{"compound": "Sr2PdAg3", "space_group": "P1", "method": "ML-r2SCAN meta-GGA", "Fermi-level density of states [per eV per atom]": 0.361}
{"compound": "C10H6Br4NaF2N2", "space_group": "P-1, No. 2", "method": "ML-r2SCAN+rVV10 shifted to the HSE06 gap", "absorption coefficient at 589 nm from direct transitions [per μm]": 0.0}